Compound; Space group; Case; Method; Remark; Result
MgSeO3; #62; F atom occupying an O lattice site; ML-HSE06 hybrid DFT; further charges may be stable; ε(0/+) − E_v 2.46 eV
CaY2ZrO6 (calcium yttrium zirconium oxide); #146; N atom occupying an O lattice site; ML-r2SCAN with HSE06 band edges; further charges may be stable; ε(-/0) − E_v 2.33 eV
non-crystalline Te0.44Ga0.43Se0.13; -; -; an ML model of a learned potential; -; dens. 4.93 g/cm3
Ti2TaPd3 intermetallic; #123; -; ML-r2SCAN meta-GGA; -; shear modulus μ 64 GPa
AlAs/In0.0625Ga0.9375As0.25Sb0.75, pseudomorphic on GaSb(001); -; -; ML-HSE06 + SOC; this method failed a lab check; valence band step from In0.0625Ga0.9375As0.25Sb0.75 to AlAs -0.78 eV
Ti9Y10Ge15C6; #194; -; ML-HSE06 hybrid DFT; -; predicted band-gap energy 0.00 eV
Nb5Ge4; P63/mcm; -; ML-r2SCAN meta-GGA; -; K_0 177 GPa
Al2BeGeN4; #31; -; ML-r2SCAN meta-GGA; -; hole mass 1.35 m_0
Na3MoH8 (sodium molybdenum hydride); #121; (102) facet; ML-r2SCAN meta-GGA; -; surface energy γ 0.34 J m-2
I-42d AgInS2(101) on Pn-3m SiC2N4(110); -; -; ML-r2SCAN+rVV10 with HSE06 band edges; -; valence band step from SiC2N4 to AgInS2 1.35 eV
Y2O3 (yttrium oxide); #12; N atom occupying an O lattice site; ML-DD-RSH-CAM; further charges may be stable; ε(-/0) − E_v 3.02 eV
KNbO3/LaAlxSc1−xO3 (x = 0.25), pseudomorphic on Ba0.5Ca0.5SnO3(001); -; -; an ML model of a dielectric-dependent hybrid + SOC; this method failed a lab check; valence band step from LaAl0.25Sc0.75O3 to KNbO3 0.19 eV